Surrogate-model predictions

Crystal  Method  Remark  Ideal work of separation [J/m2]
Ga(010) on GeO2(101) (rutile structure)  ML-estimated r2SCAN+rVV10  this method failed a lab check: a work of adhesion's change between two substrates  1.7